ML estimates for possibly hypothetical materials

Within ML-r2SCAN, ErTaTi10Pt2Rh2 (space group Cm) is found to have a reflectance (450 nm) of 54 %. Cr12Zn3Al3C4 (space group P-62m) was studied in ML-r2SCAN, where its reflectance (450 nm) equals 48 %.